Estimates, from a fitted model

# ML-estimated workfunction [electron volts]; ML-estimated volume per atom [Å^3]; ML-estimated thermal conductivity [W/(m K)]; ML-estimated formation enthalpy [eV per atom]
R-3m SeTb2Te2 | 4.58, 31.0, 1.5, -1.75
Co11O26V6 | 5.33, 10.99, 3.4, -1.87
In0.99Ga0.01P | 4.75, 25.3, 33, -0.36
Zn0.71Cu0.02Ag1.33As0.94 | 4.59, 18.55, 8, -0.09
MgPb2Cl6 | 4.91, 25.2, 0.63, -1.52
La0.28Ce0.72B6.09 | 2.43, 10.18, 43, -0.55
Pm-3m NbAg3 | 4.38, 16.95, 38, 0.19
GaSnTe | 4.64, 30.6, 6.3, -0.37
Ba0.75Sr0.25B6 | 3.24, 11.09, 21, -0.47
Zr0.92Pd0.08 | 3.74, 22.6, 9, -0.17
CLa2 | 2.41, 26.8, 9, -0.29
Ba2O | 2.34, 41.3, 5.4, -1.90
P-3m1 ZrS0.37Se1.63 | 5.29, 24.6, 4.9, -1.56
CdCo2P2 | 4.84, 14.10, 19, -0.42
LaAg0.1Au0.9Cd2 | 3.66, 23.8, 14, -0.54
AlC3Cl5ISTe | 5.25, 27.2, 0.9, -0.47